According to ML-r²SCAN, amorphous Co-B-Si (27 at.% B and 13 at.% Si, balance Co) (remark: a learned potential made the glass) has a ρ of 7.5 g/cm³.

According to ML-r2SCAN+rVV10, amorphous Se-As-S (24 at.% As and 9 at.% S, balance Se) (remark: a learned potential made the glass) has a ρ of 4.1 g/cm³.

At the ML-r2SCAN+rVV10 level, amorphous yttrium silicon boron oxide (Y0.58Si0.21B0.21O1.605) (remark: a learned potential made the glass) shows a ρ of 4.2 g/cm³.

At the ML-r2SCAN+rVV10 level, amorphous Nb49La25Hf19Si7 oxide (remark: a learned potential made the glass) shows a ρ of 5.7 g/cm³.

According to ML-r2SCAN+rVV10, amorphous Zr51W23Ti18Pb8 oxide (remark: a learned potential made the glass) has a ρ of 5.7 g/cm³.

According to ML-r2SCAN+rVV10, amorphous Se-Ge-Sb (16 at.% Ge and 13 at.% Sb, balance Se) (remark: a learned potential made the glass) has a ρ of 4.5 g/cm³.

According to ML-r2SCAN+rVV10, a-BaTaO$_{x}$ (Ba:Ta = 54:46) (remark: a learned potential made the glass) has a ρ of 6.5 g/cm³.

At the ML-r2SCAN+rVV10 level, amorphous boron calcium germanium oxide (B0.73Ca0.17Ge0.1O1.465) (remark: a learned potential made the glass) shows a ρ of 2.5 g/cm³.